Estimates from a network trained on simulations for known or invented materials (not calculations)

## SrP3 [C2/m], Te on P's site
ML-DD-RSH-CAM results
remark: further charges may be stable
trap level E$_{t}$ − E$_{v}$ (-/0): 0.85 eV

## TaRhSr$_{4}$O$_{8}$ [Cmmm], substitutional Li impurity at the Sr site (LiSr)
ML-hybrid DFT (HSE06) results
remark: further charges may be stable
trap level E$_{t}$ − E$_{v}$ (-/0): 0.47 eV

## barium orthoplumbate [P2$_{1}$/c], substitutional Cl impurity at the O site (ClO)
ML-hybrid DFT (HSE06) results
remark: further charges may be stable
trap level E$_{t}$ − E$_{v}$ (-/0): 2.32 eV

## Cd$_{2}$HgSe$_{3}$ [Cc], substitutional Li impurity at the Cd site (LiCd)
ML-r²SCAN+rVV10 with HSE06 band edges results
remark: further charges may be stable
trap level E$_{t}$ − E$_{v}$ (-/0): 0.01 eV

## ZnSrAsF [P4/nmm], substitutional Hf impurity at the Zn site (HfZn)
ML-r²SCAN with HSE06 band edges results
remark: further charges may be stable
trap level E$_{t}$ − E$_{v}$ (-/0): 1.57 eV

## CdSbS$_{2}$Cl [Pnma], substitutional O impurity at the Sb site (OSb)
ML-r²SCAN with HSE06 band edges results
remark: further charges may be stable
trap level E$_{t}$ − E$_{v}$ (-/0): 0.78 eV

## monoclinic AgSnO₅As [C2/c], Te at the O position (Te(O))
ML-DD-RSH-CAM results
remark: further charges may be stable
trap level E$_{t}$ − E$_{v}$ (-/0): 2.98 eV

## TaAg$_{3}$S$_{4}$ [P$\bar{4}$3m], substitutional Br impurity at the S site (BrS)
ML-hybrid DFT (HSE06) results
remark: further charges may be stable
trap level E$_{t}$ − E$_{v}$ (-/0): 2.07 eV

## Sb2Se2S [R3m], Se on Sb's site
ML-r²SCAN+rVV10 with HSE06 band edges results
remark: further charges may be stable
trap level E$_{t}$ − E$_{v}$ (-/0): 0.30 eV

## Ba$_{6}$SrZrB$_{6}$O$_{18}$ [R$\bar{3}$], substitutional vanadium impurity at the Zr site
ML-hybrid DFT (HSE06) results
remark: further charges may be stable
trap level E$_{t}$ − E$_{v}$ (-/0): 2.40 eV

## lanthanum orthoantimonate [P2$_{1}$/c], substitutional Ag impurity at the Sb site (AgSb)
ML-DD-RSH-CAM results
remark: further charges may be stable
trap level E$_{t}$ − E$_{v}$ (-/0): 2.19 eV

## BaSrSn [F-43m], F on Sr's site
ML-hybrid DFT (HSE06) results
remark: further charges may be stable
trap level E$_{t}$ − E$_{v}$ (-/0): 0.17 eV

## NbLaBa$_{2}$O$_{6}$ [Pc], substitutional W impurity at the Nb site (WNb)
ML-r²SCAN with HSE06 band edges results
remark: further charges may be stable
trap level E$_{t}$ − E$_{v}$ (-/0): 4.29 eV

## SrTiO3 [R-3], Cr on Ti's site
ML-hybrid DFT (HSE06) results
remark: further charges may be stable
trap level E$_{t}$ − E$_{v}$ (-/0): 2.20 eV

## GaAs [F-43m], Cr on As's site
ML-hybrid DFT (HSE06) results
remark: further charges may be stable
trap level E$_{t}$ − E$_{v}$ (-/0): 0.61 eV

## TiHfCrO$_{7}$ [R$\bar{3}$], O self-interstitial (O$_{i}$)
ML-r²SCAN with HSE06 band edges results
remark: further charges may be stable
trap level E$_{t}$ − E$_{v}$ (-/0): 2.32 eV